Calculated results with some random noise added

| Compound | Symmetry | System | Functional | Remark | Result |
|---|---|---|---|---|---|
| wurtzite GaN | - | complex formed by Fe incorporated on the Ga sublattice and a Ga interstitial | approximate HSE06 | Fe_Ga–Ga_i(+3) has rearranged away from the named sites | binding energy Eb (Fermi level at the valence band maximum, energy released on pairing) 1.68 eV |
| zincite (OZn) | - | complex formed by Cu incorporated on the Zn sublattice and Li incorporated on the Zn sublattice | approximate HSE06 | Li_Zn probably holds its hole too weakly here | binding energy Eb ((Cu_Zn–Li_Zn)^- from Cu_Zn^0 + Li_Zn^-, energy released on pairing) -0.06 eV |
| alpha-Al2O3 | R-3c | C on O's site next to interstitial Cu | approximate HSE06 | C_O–Cu_i(+5) can rearrange into a lower defect; C_O–Cu_i(+5) may not be converged; the host may rearrange around C_O–Cu_i(+5); a level of C_O–Cu_i may be missing | binding energy Eb ((C_O–Cu_i)^5+ from C_O^3+ + Cu_i^2+, energy released on pairing) -0.99 eV |
| beta-N4Si3 | - | complex formed by Hf incorporated on the Si sublattice and a Si antisite on the N site | approximate HSE06 | - | binding energy Eb ((Hf_Si–Si_N)^- from Hf_Si^0 + Si_N^-, energy released on pairing) -0.32 eV |
| bixbyite In2O3 | Ia-3 | complex formed by Ti incorporated on the In sublattice and Zn incorporated on the In sublattice | approximate HSE06 | - | binding energy Eb ((Ti_In–Zn_In)^0 from Ti_In^+ + Zn_In^-, energy released on pairing) 0.29 eV |
| rhombohedral LaAlO3 | R-3c | N on O's site next to a vacancy of Al | approximate HSE06 | - | binding energy Eb ((N_O–V_Al)^4- from N_O^- + V_Al^3-, energy released on pairing) -0.89 eV |
| zinc blende AsGa | - | complex formed by B incorporated on the Ga sublattice and Te incorporated on the As sublattice | approximate HSE06 | - | binding energy Eb (Fermi level in the middle of the gap, energy released on pairing) 0.05 eV |
| diamond cubic Si | Fd-3m | complex formed by Bi at a substitutional site and Sn at a substitutional site | approximate HSE06 | - | binding energy Eb (Fermi level at the valence band maximum, energy released on pairing) 0.16 eV |
| monoclinic Ga2O3 | - | complex formed by Sn incorporated on the Ga sublattice and Zn incorporated on the Ga sublattice | approximate HSE06 | - | binding energy Eb ((Sn_Ga–Zn_Ga)^2+ from Sn_Ga^+ + Zn_Ga^+, energy released on pairing) 0 eV |
| 3C-SiC | F-43m | O on C's site next to a vacancy of C | approximate HSE06 | - | binding energy Eb ((O_C–V_C)^+ from O_C^+ + V_C^0, energy released on pairing) 1.18 eV |
| zinc-blende GaSb | F-43m | Te on Sb's site next to interstitial H | approximate HSE06 | the host may rearrange around Te_Sb–H_i(0); the host may rearrange around H_i(-1) | binding energy Eb ((Te_Sb–H_i)^0 from Te_Sb^+ + H_i^-, energy released on pairing) 0.96 eV |
| m-O2Zr | - | complex formed by C incorporated on the O sublattice and C incorporated on the O sublattice | approximate HSE06 | a level of C_O–C_O may be missing | binding energy Eb ((C_O–C_O)^4+ from C_O^+ + C_O^3+, energy released on pairing) 4.35 eV |
| h-BN | - | complex formed by C incorporated on the B sublattice and C incorporated on the N sublattice | approximate HSE06 | - | binding energy Eb ((C_B–C_N)^+ from C_B^+ + C_N^0, energy released on pairing) 0.96 eV |
| molybdenite (MoS2) | P6_3/mmc | complex formed by F incorporated on the S sublattice and Nb incorporated on the Mo sublattice | approximate HSE06 | - | binding energy Eb ((F_S–Nb_Mo)^0 from F_S^+ + Nb_Mo^-, energy released on pairing) 0.86 eV |
| alpha-OSn | P4/nmm | complex formed by Ga incorporated on the Sn sublattice and Y incorporated on the Sn sublattice | approximate HSE06 | - | binding energy Eb (Fermi level in the middle of the gap, energy released on pairing) 0.81 eV |
| HfO4Zr | Pc | complex formed by W incorporated on the Hf sublattice and an O monovacancy, an ordered alloy | approximate HSE06 | - | binding energy Eb (Fermi level at the host's own trapped hole's level, energy released on pairing) 0.12 eV |